# Values estimated by a neural network for materials that may not exist

Calculations on a TaTi4MnAu2(103) slab (No. 107) with ML-r2SCAN yield a work function φ of 4.0 eV. Calculations on a Ga2Si7Ni4Ge7Pt4(11-20) slab (No. 160) with ML-r2SCAN yield a work function φ of 4.8 eV. With ML-r2SCAN, we obtain for a TiInFe15Rh9(100) slab (No. 131) a work function φ of 4.4 eV. Calculations on a Fe6RhPd3(20-1) slab (No. 12) with ML-r2SCAN yield a work function φ of 4.4 eV.